Output of a DFT surrogate for possibly hypothetical materials (not first-principles results).

Q: What does ML-r²SCAN+rVV10 with HSE06 band edges give for a BaWO4 (001) [I41/a]/CaMg2As2 (0001) [P-3m1] heterostructure?
A: The valence band discontinuity ΔEv (positive if higher in BaWO4) is -4.71 eV.